Read every value below as a machine-learned estimate of what the stated method would give, not as a calculation or measurement. Some random noise has been added.

The incremental binding energy (separate cluster and interstitial minus the combined complex, all neutral) obtained with surrogate HSE06 for a vacancy decorated with four As on adjacent substitutional sites in Ge (Fd-3m) after capturing an extra vanadium atom between lattice sites is 2.38 eV.
The surrogate HSE06 prediction for the pair binding strength (energy by which the neutral pair lies below its separate neutral constituents) of La substituting for Si paired with substitutional Ag on the Ge site at nearest-neighbour distance in SiGe, ordered as zinc blende (the real alloy is random) is 2.2 eV.
For a cluster of four N substituted next to a vacancy in germanium after capturing one Mn atom in an interstitial position (remark: all defects neutral), we find the surrogate HSE06 interstitial trapping energy to be 1.4 eV.
In the case of the nearest-neighbour pair of a single W atom replacing Si and a single Cr interstitial in SiGe (F-43m), the binding energy (drop in energy from two distant neutral defects to one neutral pair) from surrogate HSE06 is about 2.0 eV.
Turning to the complex formed when Mo at an interstitial site joins a dopant-vacancy complex of composition Bi4V in silicon, the surrogate HSE06 trap binding energy (last interstitial only, all species neutral, positive if trapped) amounts to 0.3 eV.
The surrogate HSE06 result for the binding energy of the added interstitial of a single Au interstitial trapped by the vacancy-dopant cluster Ge2V in silicon (remark: all defects neutral) is about 5.37 eV.
The short answer is that the surrogate HSE06 pair stabilization energy (energy saved by combining two neutral defects into a neutral complex) for silicon containing one Sc atom in an interstitial position and an interstitial S atom as nearest neighbours is 1.6 eV.
The short answer is that the surrogate HSE06 binding energy (drop in energy from two distant neutral defects to one neutral pair) for Ga at a site normally held by Ge and the Fe-on-Ge substitution in adjacent positions in the Ge (Fd-3m) lattice is 0.1 eV.
With the surrogate HSE06 functional, the interstitial detachment energy (cost of moving the added interstitial far from the cluster, all species neutral) for the defect in Si made by adding Ta at an interstitial site to the BV cluster works out to 3.9 eV.
The binding energy (cost of moving the two defects far apart, all species neutral) for Ba at a site normally held by Ge in the first coordination shell of the Zn-on-Si substitution in SiGe (F-43m), according to surrogate HSE06, is 1.74 eV.
With surrogate HSE06, the binding energy (drop in energy from two distant neutral defects to one neutral pair) for the nearest-neighbour pair of Cr occupying one Ge site and Be occupying one Ge site in SiGe, ordered as zinc blende (the real alloy is random) is 0.5 eV.
Checked the surrogate HSE06 interstitial detachment energy (cost of moving the added interstitial far from the cluster, all species neutral) for a vacancy decorated with two B on adjacent substitutional sites in Ge after capturing the Hf interstitial and got 4.5 eV.
The table lists the surrogate HSE06 binding energy (energy released when two neutral defects form a neutral pair) for O on the Ge sublattice with As occupying one Ge site as its nearest neighbour in SiGe, ordered as zinc blende (the real alloy is random) as 0.3 eV.
Surrogate HSE06 pair dissociation energy (energy needed to split the neutral pair into isolated neutral defects) for SiGe, ordered as zinc blende (the real alloy is random) with the Pd interstitial sitting right next to a single S atom replacing Si: about 0.7 eV.
Turning to a complex of substitutional Zr on the Si site and the Sc-on-Ge substitution at nearest-neighbour separation in SiGe, ordered as zinc blende (the real alloy is random), the surrogate HSE06 defect-pair binding energy (all species neutral, positive for attraction) amounts to 2.2 eV.
The value we adopt for the surrogate HSE06 binding energy of the added interstitial of the Mn interstitial trapped by a monovacancy with two Al substituted in its first shell in Ge (remark: all defects neutral) is 2.3 eV.
According to surrogate HSE06, the neutral-pair binding energy for a pair of adjacent defects in SiGe, ordered as zinc blende (the real alloy is random) comprising a vacant Si site and Sc at a site normally held by Si equals 2.7 eV.
The surrogate HSE06 prediction for the pair dissociation energy (energy needed to split the neutral pair into isolated neutral defects) of a defect pair in silicon with substitutional P next to the Co_i defect is about 0.77 eV.
